{"formula": "Ir(110)–monolayer ZrS3 interface", "xc": "ML-r2SCAN+rVV10 with HSE06 band edges", "remark": "this method failed a lab check", "n-type barrier height [eV]": 0.3}
{"formula": "NaAlO2", "sg": "R-3m", "case": "migration of the Na vacancy, ion charge: 1, path: the easiest", "xc": "ML-HSE06 on a learned potential's paths", "migration energy barrier [eV]": 0.6}
{"formula": "Zr3Cu4Si2", "sg": "P-62m", "xc": "ML-r²SCAN", "intraband plasma energy at the r2SCAN level [eV]": 2.2}
{"formula": "SbP", "sg": "Cmc21", "case": "temperature: 300", "xc": "ML-r2SCAN+D4", "r2SCAN-BTE orientationally averaged lattice thermal conductivity at 300 K in the isotopically pure limit [W/m-K]": 10}
{"formula": "Os(10-10)–monolayer WSi2N4 interface", "xc": "ML-r2SCAN+rVV10 with HSE06 band edges", "remark": "this method failed a lab check", "n-type barrier height [eV]": 1.1}
{"formula": "Sr2CaSi2MoO8", "sg": "P-1", "xc": "ML-HSE06", "high-frequency dielectric constant": 3.4}
{"formula": "amorphous Si69B16Ir15 oxide", "xc": "ML-r2SCAN with HSE06's shift", "remark": "a learned potential made the glass; this method failed a lab check", "estimated Tauc gap [eV]": 5.2}
{"formula": "Cs2HfOI5", "sg": "I4mm", "xc": "ML-r2SCAN+U", "hole mass [m0]": 1.2}